Output of a DFT surrogate for possibly hypothetical materials (not calculations).

We ran ML-r²SCAN on Ba3O5Zn2 in Cmcm and found that its hole DOS effective mass is 5 m_0.

We ran ML-r²SCAN on CNbO4 in Ima2 and found that its hole DOS effective mass is 8 m_0.

We ran ML-r²SCAN on CuY3S6 in Cmc21 and found that its hole DOS effective mass is 3.1 m_0.

We ran ML-r2SCAN+U+rVV10 on I6Tl4Y in Cccm and found that its hole DOS effective mass is 2.2 m_0.

When C8H10Ga8P2As in P2_1/c is calculated with ML-r2SCAN+rVV10, the hole DOS effective mass is 2.9 m_0.

When AgAlAs2Na2 in Ibam is calculated with ML-r2SCAN+rVV10, the hole DOS effective mass is 1.0 m_0.

We ran ML-r²SCAN on Cs2GaNa3O4 in Ibam and found that its hole DOS effective mass is 9 m_0.

When C15H12ClN3O in P-1 is calculated with ML-r2SCAN+rVV10, the hole DOS effective mass is 8 m_0.

We ran ML-r²SCAN on Sr2InPO6 in Fm-3m and found that its hole DOS effective mass is 7 m_0.

We ran ML-r²SCAN on Cs2HfO12U3 in P6_3/m and found that its hole DOS effective mass is 6 m_0.

When C14H26As4 in P3_121 is calculated with ML-r2SCAN+rVV10, the hole DOS effective mass is 8 m_0.

We ran ML-r2SCAN+rVV10 on FeKTe2 in C2/c and found that its hole DOS effective mass is 1.7 m_0.